Estimates from a network trained on simulations for possibly hypothetical materials (not first-principles results)

monoclinic Cd2Ti3O8 [C2/m]; ML-r²SCAN and HSE06; ε_s: 49.0
orthorhombic Mg2SnTeS2 [Imm2]; ML-r2SCAN; ε_s: 23.0
Na3TaO4 [C2/m]; ML-r2SCAN; ε_s: 13.5
orthorhombic Mn2TiSe4 [Pma2]; ML-r²SCAN0; ε_s: 33.1